B14Ni20Ta (Fm-3m), B_Ni + Ni_B antisite pair, charge: 0 by ML-DFT (r2SCAN) => total energy change on exchanging the positions of two nearby atoms 2.10 eV
Ba2TiO4 (Pnma), Ba and Ti on each other's sites, charge: 0 by ML-DFT (r2SCAN) => total energy change on exchanging the positions of two nearby atoms 5.00 eV